Ba₃Au₂Zn₂ (space group #71)
functional: ML-r2SCAN meta-GGA
elastic stiffness constant C11: 43 GPa